Within ML-r²SCAN+rVV10, Mg₂HgO₃ [Cc, No. 9] is found to have a static dielectric constant of 9.6.
Fm-3m Co(100) on Pa-3 MgSe2(100) was studied in ML-r²SCAN+rVV10 with HSE06 band edges (remark: this method failed a lab check), where its electron barrier equals 1.86 eV.
Within ML-DFT (r2SCAN), the F–Ge antisite pair in SrGeF [R3̄m, No. 166] (charge: 0) is found to have an energy to exchange two nearby atoms of 3.28 eV.
a-Sr₃₆.₇Si₁₂.₂O₃₁.₂N₁₉.₉ was studied in ML-r²SCAN with HSE06's shift (remark: a learned potential made the glass; this method failed a lab check), where its estimated Tauc gap equals 2.96 eV.
Within ML-r²SCAN with HSE06 band edges, the point defect N_O in Ag₂VO₂(AsO₄) [P1̄, No. 2] (remark: further charges may be stable) is found to have a transition level above valence band (+1/0) of 0.72 eV.
Within ML-r²SCAN, without spin-orbit coupling, over all directions, YBi₁₅O₂₄ [P2₁2₁2₁, No. 19] is found to have an electron effective mass of 0.60 electron masses.
SrV2(Nb2O7)2 [P-1] was studied in ML-r²SCAN+U (remark: without LO-TO splitting), where its highest zone-center phonon equals 879 cm⁻¹.
amorphous Fe44Hf43P13 oxide was studied in ML-r²SCAN+rVV10 (remark: a learned potential made the glass), where its Young's modulus equals 103 GPa.